These calculated values have been blurred a little, so none is exact

HfSiO4 (I41/amd), B on Si's site next to N on O's site by approximate HSE06 (remark: B_Si–N_O(+4) has rearranged away from the named sites) -> binding energy of the complex for B_Si⁰ + N_O⁴⁺ → (B_Si–N_O)⁴⁺ (energy cost of separating the pair) 4.16 eV